Q: What does ML-r²SCAN with HSE06's shift give for a-Se0.47Si0.27S0.26 (remark: a learned potential made the glass; this method failed a lab check)?
A: The predicted Tauc gap energy E_T is 2.45 eV.